Machine-learning estimates (not calculations):

When amorphous Sb41Ge16Se25Te18 is calculated with an ML model of a learned potential, the density (d) is 5.52 g/cc.
We ran an ML model of a learned potential on a-GeSiS (atomic ratio Ge:Si:S = 19:58:23) and found that its density (d) is 3.34 g/cc.
We ran an ML model of a learned potential on a-SiSeS (atomic ratio Si:Se:S = 33:32:35) and found that its density (d) is 2.30 g/cc.
We ran an ML model of a learned potential on a-AlGaSbSe (atomic ratio Al:Ga:Sb:Se = 11:10:16:63) and found that its density (d) is 4.72 g/cc.
We ran an ML model of a learned potential on a-Al–Si–Y–O (16.7 at.% Al, 14.5 at.% Si, 5.9 at.% Y and 62.9 at.% O) and found that its density (d) is 3.00 g/cc.
We ran an ML model of a learned potential on a-GeSiTeSe (atomic ratio Ge:Si:Te:Se = 24:6:43:27) and found that its density (d) is 4.67 g/cc.
We ran an ML model of a learned potential on a-GeAsTe (atomic ratio Ge:As:Te = 19:21:60) and found that its density (d) is 5.23 g/cc.
We ran an ML model of a learned potential on a-Si–Nb–Mg–O–N (31.4 at.% Si, 3.6 at.% Nb, 1.5 at.% Mg, 43.8 at.% O and 19.7 at.% N) and found that its density (d) is 2.81 g/cc.
We ran an ML model of a learned potential on amorphous Si59Al33La8 oxide and found that its density (d) is 2.72 g/cc.
We ran an ML model of a learned potential on a-GaGeSiSeS (atomic ratio Ga:Ge:Si:Se:S = 6:26:22:8:38) and found that its density (d) is 2.97 g/cc.
We ran an ML model of a learned potential on a-Sr–Si–Ta–O (22.8 at.% Sr, 11.6 at.% Si, 5.6 at.% Ta and 60 at.% O) and found that its density (d) is 4.55 g/cc.
When amorphous Sb25As30Se34Si11 is calculated with an ML model of a learned potential, the density (d) is 4.61 g/cc.
When amorphous Si18As29Se53 is calculated with an ML model of a learned potential, the density (d) is 3.60 g/cc.
When amorphous Ge14As86 is calculated with an ML model of a learned potential, the density (d) is 4.61 g/cc.
When a-Sb$_{7}$Se$_{3}$ is calculated with an ML model of a learned potential, the density (d) is 5.81 g/cc.
When a-GeTeS (atomic ratio Ge:Te:S = 19:9:72) is calculated with an ML model of a learned potential, the density (d) is 2.69 g/cc.
When a-Si–Y–O–N (29.3 at.% Si, 9.8 at.% Y, 36.6 at.% O and 24.4 at.% N) is calculated with an ML model of a learned potential, the density (d) is 3.39 g/cc.
When a-Y–Al–Si–O–N (16.8 at.% Y, 11.6 at.% Al, 11.6 at.% Si, 48.6 at.% O and 11.4 at.% N) is calculated with an ML model of a learned potential, the density (d) is 3.94 g/cc.
When amorphous Si56Ta38Y6 oxynitride with 33% N is calculated with an ML model of a learned potential, the density (d) is 4.90 g/cc.
We ran an ML model of a learned potential on a-AsS (atomic ratio As:S = 42:58) and found that its density (d) is 3.02 g/cc.
We ran an ML model of a learned potential on a-Sr–La–Si–O (24.6 at.% Sr, 14 at.% La, 5.3 at.% Si and 56.1 at.% O) and found that its density (d) is 4.75 g/cc.
When a-GaSbS (atomic ratio Ga:Sb:S = 35:7:58) is calculated with an ML model of a learned potential, the density (d) is 3.56 g/cc.
When a-Sr–Al–Si–O (15.6 at.% Sr, 15.2 at.% Al, 10.3 at.% Si and 58.9 at.% O) is calculated with an ML model of a learned potential, the density (d) is 3.40 g/cc.
When a-GeAsTe (atomic ratio Ge:As:Te = 14:4:82) is calculated with an ML model of a learned potential, the density (d) is 5.47 g/cc.